crystal	symmetry	system	functional	remark	result
BeCd3Te4	I-42m	H at an interstitial site (H_i), in the growth that favours it most	ML-r2SCAN+rVV10 with HSE06 band edges	further charges may be stable	formation energy E_f of the defect with charge 0 for a Fermi level at the top of the valence band 2.50 eV
NScSr	P4/nmm	-	ML-r2SCAN+rVV10	-	tensile modulus 61 GPa
Cs2Se3	Cmc21	-	ML-r2SCAN+rVV10	-	energy separation to the next conduction band 0.71 eV
BaFe2P2	I4/mmm	-	ML-DFT (r2SCAN)	-	imaginary part of the dielectric constant at a wavelength of 633 nm 16.9
BaFI	P4/nmm	-	ML-DFT (r2SCAN)	-	vibrational free energy at 298 K -49 meV/atom
weberite Ca2O7Sb2	-	Cl substitutional on O (Cl_O), in the growth that favours it most	ML-r2SCAN with HSE06 band edges	further charges may be stable	formation energy E_f of the defect with charge 0 for a Fermi level at the top of the valence band 3.01 eV
ThMgAsN	P3m1	-	ML-DFT (r2SCAN)	-	elastic stiffness C12 66 GPa
RuAl(110) on top of VB(101)	-	-	ML-r2SCAN+rVV10	-	separation between the metal and substrate slabs 1.66 Å
Co7GaLaSn7Sr6	Cm	-	ML-DFT (r2SCAN)	-	bulk modulus −V(∂P/∂V) 44 GPa
AlNO4	P2_1	-	ML-DFT (r2SCAN)	-	cohesive energy (E_coh) 4.77 eV atom⁻¹
Fe2Si3Ti3	Cmcm	-	ML-DFT (r2SCAN)	-	electronic density of states at the Fermi level N(E_F) 0.545 per eV per atom
F6PdRu	P312	-	ML-DFT (r2SCAN)	-	hole DOS effective mass 8.3 m0
AgLi2Se4Sn	I-42m	-	ML-DFT (r2SCAN)	-	E_coh (SOC) 3.05 eV atom⁻¹
Cu4In15Pt2Sc3	Cmcm	-	ML-DFT (r2SCAN)	-	interband contribution to ε_2 at 3 eV 15.4
Be5Bi6Nb	Immm	-	ML-DFT (r2SCAN)	-	interband contribution to ε_2 at 3 eV 19.5
Bi4CdS7	P-3m1	-	ML-r2SCAN+rVV10	-	electron density-of-states effective mass 0.42 m0
Cu5GaNi14Si2Sn	P4_2/mcm	-	ML-DFT (r2SCAN)	-	interband contribution to ε_2 at 5 eV 7.50
Nb8RhTi2	C2/m	-	ML-DFT (r2SCAN)	-	reflectance at a wavelength of 450 nm 57.2 %
Na3NbO4	F-43m	-	ML-r2SCAN shifted to the HSE06 gap	-	direct absorption coefficient at 589 nm 0.0 per μm
AgCl5Li2Na2	Immm	-	ML-r2SCAN shifted to the HSE06 gap	-	ideal solar cell efficiency η (thickness L = 0.5 μm, direct absorption) 0.0 %
F6O4SnZr3	Fm-3m	-	ML-DFT (r2SCAN)	-	tensile modulus 181 GPa
Eu3MnN3	P6_3/m	-	ML-DFT (r2SCAN)	-	electronic density of states at the Fermi level N(E_F) 0.485 per eV per atom
B6O18RhSr7	R-3	-	ML-DFT (r2SCAN)	-	upper limit of the phonon spectrum 1358 cm^-1
HfOSe	C2/m	-	ML-r2SCAN+rVV10	-	hole DOS effective mass 1.18 m0